According to ML-r2SCAN+rVV10, monolayer ZrS3 on HfN(100) has an unrelaxed work of separation W_sep of 3.63 J/m².
At the ML-r2SCAN+rVV10 level, a Cd (10-10) contact to 1L-BiOCl shows an unrelaxed work of separation W_sep of 0.27 J/m².
According to ML-r2SCAN+rVV10, a Re (0001) contact to 1L-MoSi₂N₄ has an unrelaxed work of separation W_sep of 0.48 J/m².
At the ML-r2SCAN+rVV10 level, an Ag (100) contact to 1L-WSi₂N₄ shows an unrelaxed work of separation W_sep of 0.43 J/m².
According to ML-r2SCAN+rVV10, a Ga (010) contact to 1L-ZrS₃ has an unrelaxed work of separation W_sep of 0.88 J/m².
At the ML-r2SCAN+rVV10 level, a NiAl (110) contact to 1L-phosphorene shows an unrelaxed work of separation W_sep of 1.47 J/m².
At the ML-r2SCAN+rVV10 level, monolayer Bi2Se3 on Bi(0001) shows an unrelaxed work of separation W_sep of 0.34 J/m².
At the ML-r2SCAN+rVV10 level, a Rh (110) contact to 1L-PtS₂ shows an unrelaxed work of separation W_sep of 2.28 J/m².
According to ML-r2SCAN+rVV10, a Pd (110) contact to 1L-arsenene has an unrelaxed work of separation W_sep of 2.64 J/m².
At the ML-r2SCAN+rVV10 level, an Au (111) contact to 1L-MoSSe (Se side down) shows an unrelaxed work of separation W_sep of 0.63 J/m².
According to ML-r2SCAN+rVV10, an Ir (100) contact to 1L-arsenene has an unrelaxed work of separation W_sep of 2.55 J/m².
According to ML-r2SCAN+rVV10, monolayer WSi2N4 on TaC(100) has an unrelaxed work of separation W_sep of 0.44 J/m².
According to ML-r2SCAN+rVV10, monolayer PtS2 on Ag(111) has an unrelaxed work of separation W_sep of 0.89 J/m².
According to ML-r2SCAN+rVV10, monolayer HfS2 on ZrSiSe has an unrelaxed work of separation W_sep of 0.25 J/m².
According to ML-r2SCAN+rVV10, monolayer α-In2Se3 (tetrahedral In down) on Os(0001) has an unrelaxed work of separation W_sep of 2.60 J/m².
According to ML-r2SCAN+rVV10, a TaSe₂ contact to 1L-MoTe₂ has an unrelaxed work of separation W_sep of 0.34 J/m².
At the ML-r2SCAN+rVV10 level, monolayer ZrS2 on NbS2 shows an unrelaxed work of separation W_sep of 0.26 J/m².
According to ML-r2SCAN+rVV10, a Nb₂CS₂ contact to 1L-PtSe₂ has an unrelaxed work of separation W_sep of 0.31 J/m².
According to ML-r2SCAN+rVV10, monolayer Bi2Te3 on Y(0001) has an unrelaxed work of separation W_sep of 3.52 J/m².
At the ML-r2SCAN+rVV10 level, an Os (10-10) contact to 1L-MoSi₂N₄ shows an unrelaxed work of separation W_sep of 0.54 J/m².
According to ML-r2SCAN+rVV10, a Pt₃Sn (111) contact to 1L-PtS₂ has an unrelaxed work of separation W_sep of 1.21 J/m².
At the ML-r2SCAN+rVV10 level, a W (100) contact to 1L-GaSe shows an unrelaxed work of separation W_sep of 4.58 J/m².
At the ML-r2SCAN+rVV10 level, a HfSiS contact to 1L-ZrS₂ shows an unrelaxed work of separation W_sep of 0.27 J/m².
According to ML-r2SCAN+rVV10, a CuZn (110) contact to 1L-GeS has an unrelaxed work of separation W_sep of 0.93 J/m².